Surrogate-model predictions

Crystal & Symmetry & System & Method & Remark & Result \\
\hline
3C-CSi & - & Vac$_\text{C}$-mediated Nb$_\text{C}$ diffusion, net charge 0 & surrogate r²SCAN & - & migration barrier 5.7 eV \\
rocksalt MgO & - & B$_\text{i}$ diffusion, singly positive & ML-r²SCAN & - & migration barrier 1.92 eV \\
cubic BN & - & Si dopant on a B site adjacent to a Sc dopant on a B site & ML-predicted HSE & - & binding energy (positive if they attract) (between neutral defects) 0.39 eV \\
C-type O$_{3}$Sc$_{2}$ & - & Cu at an interstitial site adjacent to an Al dopant on a Sc site & ML-HSE & - & binding energy (positive if they attract) (Al_Sc(0) + Cu_i(-1) → Al_Sc–Cu_i(-1)) 0.63 eV \\
cassiterite (O$_{2}$Sn) & - & Zr dopant on a Sn site adjacent to a Li dopant on a Sn site & ML-HSE & - & binding energy (positive if they attract) (Li_Sn(-3) + Zr_Sn(0) → Li_Sn–Zr_Sn(-3)) 0.39 eV \\
m-HfO$_{2}$ & - & Ti dopant on a Hf site adjacent to an As dopant on an O site & ML-estimated HSE & shallow levels aren't counted & transition level above valence band (+3/+1) 2.33 eV \\
wurtzite GaN & No. 186 & Zr dopant on a Ga site adjacent to an As dopant on a N site & ML-HSE & - & binding energy (positive if they attract) (As_N(+1) + Zr_Ga(+1) → As_N–Zr_Ga(+2)) -0.52 eV \\
fcc Ag & - & Vac$_\text{Ag}$-mediated Cu$_\text{Ag}$ diffusion & ML-r²SCAN & - & migration barrier 0.62 eV \\